Output of a DFT surrogate for possibly hypothetical materials.

ML-r2SCAN predicts that Ge10Bi3N3O19 [Cmcm] has a bulk modulus of 56 GPa. ML-r2SCAN gives Pr6Si6Ni5Ir5Rh4 [Imm2] a bulk modulus of 157 GPa. ML-r2SCAN predicts that Sr<sub>2</sub>AlIr<sub>2</sub>Ru<sub>4</sub>W [Cm, #8] has a bulk modulus of 138 GPa. ML-r2SCAN predicts that Cr<sub>4</sub>V<sub>3</sub>Ru [P4/mmm, #123] has a bulk modulus of 152 GPa. ML-r²SCAN+rVV10 gives CsGaMo<sub>2</sub>O<sub>8</sub> [Fdd2, #43] a bulk modulus of 23.3 GPa. ML-r2SCAN predicts that Pa4Fe3BO16 [Cccm] has a bulk modulus of 191 GPa. ML-r2SCAN predicts that BaSrHoBiO<sub>6</sub> [Pc, #7] has a bulk modulus of 130 GPa. ML-r2SCAN gives Ba2PbUO6 [P21/c] a bulk modulus of 94 GPa. ML-r²SCAN+rVV10 predicts that V<sub>4</sub>TaSe<sub>10</sub> [R3m, #160] has a bulk modulus of 41.6 GPa. ML-r2SCAN gives TaAu<sub>6</sub>Ga [P4/mmm, #123] a bulk modulus of 155 GPa. ML-r2SCAN gives Au<sub>2</sub>Ga<sub>2</sub>SnO<sub>5</sub>N<sub>2</sub> [P6<sub>3</sub>mc, #186] a bulk modulus of 167 GPa. ML-r²SCAN+rVV10 gives Sc<sub>5</sub>Sb<sub>4</sub>S [I4/m, #87] a bulk modulus of 76 GPa.